These calculated values have been blurred a little, so none is exact.

The approximate r2SCAN+rVV10 with HSE06 band edges valence offset (film less substrate) for P-4m2 Ga2AsP(100) [zincblende (110)] on P42/ncm AuBr(001) is 0.41 eV.
If you need the binding energy (positive if they attract) (between neutral defects) for the vacancy–F complex (V_Sr–F_O) in tetragonal STO (No. 140) (remark: sensitive to the host's soft mode; the perfect host can distort, which the reference lacks; the host may rearrange around v_Sr(0)), approximate DFT-HSE06 gives 2.2 eV.
We consider the vacancy–Al complex (V_O–Al_Ti) in rutile (titania) (remark: sensitive to the host's soft mode), for which the approximate DFT-HSE06 binding energy (positive if they attract) (between neutral defects) is about 2.73 eV.
Here the hole barrier from the first layer into the second for the SrTiO3/KNbO3 interface, (001) orientation, at the in-plane lattice constant of KTaO3 is given by approximate dielectric-dependent hybrid + SOC as about 0.4 eV.
[approximate DFT-HSE06] The binding energy (positive if they attract) (between neutral defects) for the N–Mg complex (N_O–Mg_Ti) in anatase titania is about 3.4 eV.
For the segregation energy from the bulk of interstitial As in the amorphous film of an a-Ti0.50(Si,Ge)0.50/Si0.5Ge0.5 contact (site 1, 2 Ti, 3 Ge and 1 Si neighbors, sample 21), approximate r2SCAN (VASP, relaxed) yields -0.92 eV.
We report the approximate DFT-r2SCAN transition level above valence band (0/-1) for Al on Zr's site next to Hf on Zr's site in monoclinic ZrO2 (P21/c) as about -0.3 eV.
Approximate DFT-HSE06 puts the migration barrier (in all three dimensions) for Ni migration by the interstitial mechanism in Sc2O3 (Ia-3, bixbyite, charge 0) at about 1.3 eV.
Method: approximate DFT-r2SCAN; property: lowest energy found relative to the nearest pair (charge 0, 4.26 Å apart); structure: Zn on Sn's site next to a vacancy of O in rutile SnO2 (P42/mnm); value: about 1.04 eV.
For the binding energy (positive if they attract) (Ga_Hf(-1) + Si_Hf(-2) → Ga_Hf–Si_Hf(-3)) for the Si–Ga complex (Si_Hf–Ga_Hf) in monoclinic HZO (HfZrO4) (No. 7, ordered alloy structure) (remark: some electrons of Ga_Hf–Si_Hf(-3) may be the host's own; some electrons of Si_Hf(-2) may be the host's own), the approximate PBE0 value is about -0.01 eV.
Evaluating the shift of the band offsets (In0.25Ga0.75N less GaN) for a substitutional Cd impurity (Ga or In site) at the In0.25Ga0.75N/GaN(0001) interface (at a coverage of 2.85 × 10¹⁴ atoms cm⁻²) (remark: a nearly equal site gives another shift) with approximate DFT-r2SCAN gives about 0.21 eV.
This section concerns diffusion of the Cl_F-V_F complex in cubic calcium fluoride (CaF2) (No. 225, fluorite-type, charge state +1), whose migration barrier (in all three dimensions) in approximate DFT-HSE06 is about 0.55 eV.
Note on an In-vacancy complex (V_Si–In_Si) in diamond cubic silicon: lowest energy found relative to the nearest pair (charge -1, 5.45 Å apart) with approximate DFT-r2SCAN is 1.81 eV.
Here the binding energy (positive if they attract) (between neutral defects) for the Zn–S complex (Zn_Ga–S_P) in zinc-blende gallium(III) phosphide is given by approximate DFT-HSE06 as 2.59 eV.
Based on approximate DFT-r2SCAN, the upper bound on the migration barrier (in all three dimensions) for C_i migration in orthorhombic titanium disilicide (TiSi2) (No. 70, C54) is estimated at about 1.46 eV.
Property: work of separation; system: CrSi2-type NbGe2(0001) grown on A15 Cr3Si(110); approximate r2SCAN+rVV10 value: about 4.24 J/m².
For the GaAsP (P fraction 0.125)/AlAsP (P fraction 0.3125) interface, (001) orientation, at the in-plane lattice constant of GaAs, approximate HSE06 + SOC gives the hole barrier from the first layer into the second as 0.6 eV.
With exchange and correlation described by approximate DFT-r2SCAN, the binding energy (positive if they attract) (Al_Si(-1) + v_N(0) → Al_Si–v_N(-1)) for the vacancy–Al complex (V_N–Al_Si) in sinoite (disilicon dinitride oxide) (remark: Al_Si–v_N can rearrange into a lower defect; v_N(0) can rearrange into a lower defect; v_N can rearrange into a lower defect) is 0.52 eV.
